# A fitted model's guesses for known or invented materials

orthorhombic TmRuTi₂ in Pnma, (001)-oriented surface; ML-r2SCAN; work function: 3.36 eV
non-crystalline N₁₆Zr₈₄; ML-r2SCAN (remark: a learned potential made the glass; the modulus is about 15% above a fully relaxed glass's); Young's modulus: 95 GPa
Ni(111)–1L-MoSi₂N₄ interface; ML-r2SCAN+rVV10; unrelaxed interfacial cleavage energy: 0.52 J/m²
Ca5Au3 on Si(110); ML-r2SCAN; interfacial energy per unit area (γ_int): 0.36 J/m²
InAs0.3125P0.6875/AlAs0.1875Sb0.8125 on In0.6875Al0.3125As(001); ML-HSE06 + SOC (remark: this method failed a lab check); CBO (AlAs₀.₁₈₇₅Sb₀.₈₁₂₅ relative to InAs₀.₃₁₂₅P₀.₆₈₇₅): 0.87 eV
trigonal Y₃Hf₆Zr₆Pd₄ in P3̄m1; ML-r2SCAN; Drude plasma frequency: 2.38 eV
trigonal Mg₅OS₄ in P3m1; ML-r2SCAN+rVV10; ΔE_f: -1.86 eV per atom
tetragonal Y₄Si₂O₇S₃ in I4₁/amd, point defect Zn_Y; ML-r2SCAN with HSE06 band edges (remark: further charges may be stable); ε(−/0) − E_v: 0.80 eV
tetragonal ordered In₀.₂Sc₀.₈N in I4̄m2, temperature: 300; ML-r2SCAN; Tr(κ_L)/3 of the isotopically pure material at 300 K (BTE, r2SCAN functional): 19.2 W m-1 K-1
AgGaSiS4 in I-4, Mg on Ga's site, in the growth that favours it most; ML-r2SCAN with HSE06 band edges (remark: further charges may be stable); defect formation energy at mid-gap: 0.05 eV
cubic VIr₃(111)/orthorhombic BaCO₃(100) stack; ML-r2SCAN+rVV10 with HSE06 band edges (remark: this method failed a lab check); φ_Bn: 3.09 eV
NiTe₃ in bilayer form; ML-r2SCAN+rVV10 (remark: this method failed a lab check); separation work: 0.532 J/m²
CuAu(101) on top of TaSi₂(0001); ML-r2SCAN+rVV10 (remark: this method failed a lab check); work of interfacial separation per unit area: 3.04 J/m²
Y4GaTeSe2 in Pmmm; ML-r2SCAN+rVV10; shear modulus G: 43.9 GPa
monoclinic Ag₂CdSnSe₃S in Pc; ML-HSE06 with spin-orbit coupling where it matters, averaged at 300 K, over all directions; average effective mass of holes with the HSE06 hybrid functional: 0.74 m_e
tetragonal WMn₉Al₂ in P4/mmm, (Al_W + W_Al) defect complex, charge: 0; ML-r2SCAN; energy cost of swapping two nearby atoms: -0.15 eV